Approximate values from a learned model for real and hypothetical materials:

When a vacancy on the Al sublattice in Ag1 Al6 Ga1 In8 O24 [No. 38] (in the growth regime where the defect forms most readily) is calculated with ML-r²SCAN with HSE06 band edges (remark: further charges may be stable), the defect formation energy at mid-gap is 5.2 eV. We ran ML-r²SCAN on amorphous SiO2/HfO2 with an oxide layer of Nb (remark: a learned potential made the glass; this method failed a lab check; the HfO2 is largely crystalline) and found that its change in threshold voltage is -0.24 V.